Estimated by a model fitted to DFT

At the ML-estimated HSE06 level, a Cu interstitial paired with a H atom at an interstitial site in wurtzite GaN shows a charge-conserving binding energy for Cu_i(+1) + H_i(+1) → Cu_i–H_i(+2) of -0.1 eV.